Read every value below as a machine-learned estimate of what the stated method would give, not as a calculation or measurement. Some random noise has been added.

For the pairing energy (neutral defects, energy released on pairing) for a complex of a ruthenium substitutional on gallium and a gallium vacancy defect in GaAs, the estimated HSE06 value is 0.5 eV.
Property: bulk-to-interface segregation energy; system: an interstitial S atom at the interface between Zr5Pb3 and Si(001) (remark: an idealized interface); estimated r2SCAN value: -3.94 eV.
The estimated HSE06 value of the E$_b$ (positive means attraction) for neutral defects for the $\mathrm{Ru_{i}}$–$\mathrm{Ru_{i}}$ complex in zinc-blende Si$_{0.5}$Ge$_{0.5}$ (long-range-ordered alloy) is 0.9 eV.
Note on a single Hf interstitial where ZrCu5 meets Si(111) (remark: an idealized interface): interface segregation energy with estimated r2SCAN is about -1.66 eV.
Applied to the Pd-S pair (Pd(B)–S(N)) in c-BN, estimated HSE06 gives the association energy for neutral defects (> 0 is attractive) as 1.4 eV.
